Machine-learning estimates, not calculations

ML-estimated r2SCAN+rVV10 run on cubic AlSb (111)B/rhombohedral MnTiO3 (0001) interface finished: work per unit area to separate the interface into two free surfaces = 1.41 J m-2
ML-estimated r2SCAN+rVV10 run on C49 ZrSi2 (010)/rhombohedral PrAlO3 (01-12) interface (remark: this method failed a lab check: work of separation) finished: work per unit area to separate the interface into two free surfaces = 2 J m-2
ML-estimated r2SCAN+rVV10 run on BeAl2O4 (101) covered by La (001) (remark: this method failed a lab check: a work of adhesion's change between two substrates) finished: reversible work per unit area to separate the interface into two free surfaces = 1.78 J m-2
ML-estimated r2SCAN+rVV10 run on tetragonal PtS (101)/cuprite Cu2O (110) interface finished: work per unit area to separate the interface into two free surfaces = 1.41 J m-2
ML-estimated r2SCAN+rVV10 run on C40 NbGe2 (10-11)/orthorhombic ZrTe5 (010) interface finished: work per unit area to separate the interface into two free surfaces = 0.9 J m-2
ML-estimated r2SCAN+rVV10 run on hexagonal LaGa2 (10-11)/C40 TaGe2 (10-10) interface finished: work per unit area to separate the interface into two free surfaces = 2.31 J m-2
ML-estimated r2SCAN+rVV10 run on rhombohedral MoB2 (01-12)/hexagonal Ti (10-11) interface finished: work per unit area to separate the interface into two free surfaces = 5.57 J m-2
ML-estimated r2SCAN+rVV10 run on pyrochlore Bi2Ru2O7 (100)/cubic CoSi (100) interface finished: work per unit area to separate the interface into two free surfaces = 1.93 J m-2
ML-estimated r2SCAN+rVV10 run on monoclinic MgV2O6 (001)/hexagonal Na3As (10-10) interface finished: work per unit area to separate the interface into two free surfaces = 0.6 J m-2
ML-estimated r2SCAN+rVV10 run on hexagonal TiB2 (0001)/cubic Laves phase ScNi2 (111) interface finished: work per unit area to separate the interface into two free surfaces = 5.01 J m-2
ML-estimated r2SCAN+rVV10 run on β′-NbRu (101)/orthorhombic BaSi2O5 (100) interface (remark: this method failed a lab check: work of separation) finished: work per unit area to separate the interface into two free surfaces = 1.18 J m-2
ML-estimated r2SCAN+rVV10 run on orthorhombic HfSi (001)/tetragonal CuGaSe2 (101) interface (remark: this method failed a lab check: work of separation) finished: work per unit area to separate the interface into two free surfaces = 1.59 J m-2
ML-estimated r2SCAN+rVV10 run on cubic InP (110)/cubic InSb (110) interface finished: work per unit area to separate the interface into two free surfaces = 0.65 J m-2
ML-estimated r2SCAN+rVV10 run on orthorhombic TiGe2 (001)/monoclinic ZnV2O6 (10-1) interface (remark: this method failed a lab check: work of separation) finished: work per unit area to separate the interface into two free surfaces = 1.48 J m-2
ML-estimated r2SCAN+rVV10 run on Ca-terminated CaSnO3 (010) covered by In (101) (remark: this method failed a lab check: a work of adhesion's change between two substrates) finished: reversible work per unit area to separate the interface into two free surfaces = 0.75 J m-2
ML-estimated r2SCAN+rVV10 run on antifluorite Rh2P (111)/tetragonal CoPt (001) interface finished: work per unit area to separate the interface into two free surfaces = 3.04 J m-2
ML-estimated r2SCAN+rVV10 run on I-42d AgInTe2(001) on Fm-3m CaSe(100) finished: work per unit area to separate the interface into two free surfaces = 0.25 J m-2
ML-estimated r2SCAN+rVV10 run on pyrochlore Bi2Ru2O7 (110)/cubic TiRu (110) interface finished: work per unit area to separate the interface into two free surfaces = 4.12 J m-2
ML-estimated r2SCAN+rVV10 run on SnO (001) covered by Hf (0001) (remark: this method failed a lab check: a work of adhesion's change between two substrates) finished: reversible work per unit area to separate the interface into two free surfaces = 1.55 J m-2
ML-estimated r2SCAN+rVV10 run on rhombohedral Pt3Te4 (0001)/tetragonal Pr2O2Te (101) interface (remark: this method failed a lab check: work of separation) finished: work per unit area to separate the interface into two free surfaces = 0.57 J m-2
ML-estimated r2SCAN+rVV10 run on trigonal IrGe4 (10-11)/SiC (100) [F-43m] interface (remark: this method failed a lab check: work of separation) finished: work per unit area to separate the interface into two free surfaces = 3.93 J m-2
ML-estimated r2SCAN+rVV10 run on Ima2 Sr2In2O5(100) on P63mc KSnAs(10-10) finished: work per unit area to separate the interface into two free surfaces = 1.16 J m-2
ML-estimated r2SCAN+rVV10 run on Ta2C (01−12) covered by Sb (0001) (remark: this method has passed no lab check, and failed one on pairs that react) finished: reversible work per unit area to separate the interface into two free surfaces = 2.27 J m-2
ML-estimated r2SCAN+rVV10 run on hexagonal Ru (0001)/C40 NbGe2 (10-11) interface finished: work per unit area to separate the interface into two free surfaces = 4.06 J m-2